formula  space group  theory  free-carrier plasma frequency [eV]
Zr5Co2Pd  I4/mcm  ML-DFT-r2SCAN  2.2
CoNi3  Pm-3m  ML-DFT-r2SCAN  7.1
NiPTa4  P4/nbm  ML-DFT-r2SCAN  3.1
C5Hf6N8Sn3Zr9  Pmm2  ML-DFT-r2SCAN  3.8